{"formula": "In5Ta4Te11S3", "sg": "Cm, monoclinic", "xc": "ML-r2SCAN", "intrinsic resistivity at 300 K [uOhm cm]": 180}
{"formula": "ZrGa/AlGaN2(10-10)", "xc": "ML-r2SCAN with HSE06 band edges", "remark": "this method failed a lab check", "Schottky barrier height for electrons [eV]": 1.69}
{"formula": "PdNi4V7Ti6Zr4", "sg": "Cm, monoclinic", "xc": "ML-r2SCAN", "formation energy per atom [eV/atom]": -0.19}
{"formula": "ScAgO2", "sg": "R-3m, rhombohedral", "case": "N substituting for O (N_O)", "xc": "ML-HSE06", "remark": "further charges may be stable", "transition level ε(0/1-) measured from the VBM [eV]": 1.09}
{"formula": "non-crystalline 77.3SiO2-11La2O3-8.6Y2O3-3.1Sc2O3 (mol%)", "xc": "ML-HSE06", "remark": "a learned potential made the glass", "estimated bandgap energy with band tails included [eV]": 5.82}
{"formula": "AgGaTe2(103) (I-42d)/ZrO2(101) (P42/nmc) interface", "xc": "ML-r2SCAN+rVV10 with HSE06 band edges", "valence band lineup (AgGaTe2 measured from ZrO2) [eV]": 3.51}
{"formula": "Mg2CuSbSe4", "sg": "Cm, monoclinic", "xc": "ML-r2SCAN+rVV10", "remark": "without LO-TO splitting", "ω_max(Γ) [cm⁻¹]": 289}
{"formula": "VPt3/α-Ga2O3(11-20)", "xc": "ML-r2SCAN with HSE06 band edges", "remark": "this method failed a lab check", "Schottky barrier height for electrons [eV]": 0.94}
{"formula": "KTa0.75Nb0.25O3/CaSnO3 on NdScO3(001)", "xc": "an ML model of a dielectric-dependent hybrid + SOC", "remark": "this method failed a lab check", "conduction band lineup (CaSnO3 measured from KTa0.75Nb0.25O3) [eV]": 0.61}
{"formula": "MoGaCo2B2", "sg": "P21/m", "xc": "ML-r2SCAN", "estimated energy gap [eV]": 0.00}
{"formula": "Ca3SnO(110) (Pm-3m)/BaAgP(11-20) (P63/mmc) interface", "xc": "ML-r2SCAN+rVV10 with HSE06 band edges", "valence band lineup (Ca3SnO measured from BaAgP) [eV]": 0.85}
{"formula": "CdNa3K3Br8", "sg": "R-3m, rhombohedral", "xc": "ML-r2SCAN+rVV10", "estimated energy gap [eV]": 4.00}
{"formula": "ordered SrZr1.5Ti7.5N10", "sg": "R3, rhombohedral", "xc": "ML-r2SCAN", "shear modulus μ [GPa]": 156}
{"formula": "LaRh2/4H-SiC(000-1)", "xc": "ML-r2SCAN with HSE06 band edges", "remark": "this method failed a lab check", "Schottky barrier height for electrons [eV]": 1.27}
{"formula": "Fm-3m Au(100) on P2/c ScNbO4(010)", "xc": "ML-r2SCAN+rVV10", "remark": "this method failed a lab check", "interface separation energy [J m-2]": 0.71}
{"formula": "Pd(100)/monolayer SnSe2 junction", "xc": "ML-r2SCAN+rVV10 with HSE06 band edges", "remark": "this method failed a lab check", "Schottky barrier height for electrons [eV]": 0.15}